Surrogate-model predictions for materials that may not exist (not simulated directly):

ML-DFT-r2SCAN predicts that Ag3Lu on amorphous HfO2 (remark: a learned potential made the glass) has an unrelaxed work of separation of 2.20 J/m2.